Estimated by a model fitted to DFT

At the ML-predicted HSE06 level, a nearest-neighbor pair of a Mg_Sn substitution and Mg in place of one Sn atom in rutile SnO2 shows a fixed-charge binding energy (q = -4) of -1.55 eV.
According to ML-estimated HSE06, a single N atom replacing O next to As at a site normally held by Si in orthorhombic Si2N2O has a binding energy for E_F pinned at the conduction band's bottom of -0.9 eV.
At the ML-estimated HSE06 level, the Li_Al-P_O complex in α-Al2O3 shows a binding energy (positive if they attract) (Li_Al(-2) + P_O(-1) → Li_Al–P_O(-3)) of -0.84 eV.
According to estimated HSE06, B in place of one Mg atom next to a La_Mg substitution in MgO (space group Fm-3m) has a complex binding energy, B_Mg(-2) + La_Mg(+1) + 2 e⁻ → B_Mg–La_Mg(-3) of 1.91 eV.
At the ML-HSE06 level, C on O's site next to Na on Ga's site in beta-Ga2O3 shows a neutral complex dissociation energy of 4.16 eV.
According to ML-predicted HSE06, interstitial Cu paired with an extra Cu atom between lattice sites at nearest-neighbour distance in α-quartz SiO2 (space group P3221) has a stabilization energy of the pair in Cu_i(-1) + Cu_i(-1) → Cu_i–Cu_i(-2) of 0.05 eV.
At the ML-predicted HSE06 level, gallium at a zinc site paired with a chlorine interstitial in wurtzite ZnO shows a fixed-charge binding energy (q = +2) of -0.65 eV.
At the ML-predicted HSE06 level, Lu on Ga's site next to Sc on Ga's site in wurtzite GaN shows a neutral complex dissociation energy of -0.01 eV.
According to surrogate HSE06, a complex of Ga occupying one Si site and Mg on the Si sublattice at nearest-neighbour separation in SiGe, ordered as zinc blende (the real alloy is random) has a binding energy of the 0 complex of 0.18 eV.
According to estimated HSE06, the 1NN complex of Sn at a site normally held by Al with substitutional Be on the Al site in wurtzite AlN has a binding energy, neutral complex from neutral partners of 4.39 eV.
At the ML-HSE06 level, the In vacancy adjacent to the Ti_In substitutional defect in zinc-blende InP (space group F-43m) shows a binding energy (positive if they attract) (Fermi level at mid-gap) of 0.81 eV.
At the estimated HSE06 level, the nearest-neighbour pair of a single C atom replacing Hf and one Be atom in place of a host Hf atom in monoclinic HfO2 shows a binding energy (positive if they attract) (Be_Hf(0) + C_Hf(+1) → Be_Hf–C_Hf(+1)) of 1.61 eV.
At the ML-HSE06 level, the F_O-Ti_La complex in hexagonal La2O3 (space group P-3m1) shows a binding energy (positive if they attract) (F_O(+1) + Ti_La(-1) → F_O–Ti_La(0)) of 0.4 eV.
At the ML-estimated HSE06 level, the 1NN complex of a single Ca atom replacing Cd with one Br atom in place of a host Te atom in zinc-blende CdTe (space group F-43m) shows a binding energy, neutral complex from neutral partners of 0.28 eV.
At the surrogate HSE06 level, the 1NN complex of Nb substituting for Ti with the Ag-on-Ti substitution in rutile TiO2 (space group P42/mnm) shows a binding energy for all-neutral constituents of 2.72 eV.
According to ML-predicted HSE06, P in place of one O atom paired with Sn substituting for In in bixbyite In2O3 (space group Ia-3) has a neutral binding energy of 1.29 eV.
According to ML-HSE06, the Zr_Si substitutional defect immediately neighbouring the As-on-Si substitution in beta-Si3N4 has a binding energy for all-neutral constituents of 0.58 eV.
At the ML-predicted HSE06 level, Ge on Ga's site next to Ti on In's site in CuAu-type InGaAs2 (an ordered alloy) shows a pair binding energy for a Fermi level at the conduction band's bottom of -0.27 eV.
According to ML-estimated HSE06, a complex of Al in place of one Sc atom and In replacing a Sc atom in bixbyite Sc2O3 has a binding energy at E_F = the conduction band's bottom of 0.24 eV.
At the ML-estimated HSE06 level, Ca on Zn's site next to a vacancy of S in zinc-blende ZnS shows a defect-pair binding energy for Ca_Zn(0) + v_S(+2) → Ca_Zn–v_S(+2) of 0.45 eV.
According to ML-estimated HSE06, the Ni_Ti-V_Sr pair in tetragonal SrTiO3 has a fixed-charge binding energy (q = -3) of -0.05 eV.
At the ML-estimated HSE06 level, the Cl_i defect adjacent to Al substituting for Si in diamond cubic Si (space group Fd-3m) shows a binding energy for Al_Si(-1) + Cl_i(+1) → Al_Si–Cl_i(0) of 1 eV.
According to ML-HSE06, the nearest-neighbour configuration of a single Fe atom replacing B and substitutional Be on the B site in bulk hexagonal BN has a Fermi-level-dependent binding energy at the conduction band's bottom of -0.76 eV.
At the ML-estimated HSE06 level, the P_F-Zr_Ca pair in fluorite CaF2 shows a binding energy (positive if they attract) (P_F(-1) + Zr_Ca(+2) → P_F–Zr_Ca(+1)) of 2.49 eV.